# Output of a DFT surrogate for known or invented materials (not first-principles results)

* Ga2Sc13 (space group P-1, no. 2): ML-DFT (r2SCAN) G 34.5 GPa
* K9Li7MgTe9 (space group Fmm2, no. 42), nitrogen substitutional on tellurium, in the growth environment that most promotes this defect: ML-r2SCAN with HSE06 band edges (remark: further charges may be stable) formation energy for EF in the middle of the band gap 2.80 eV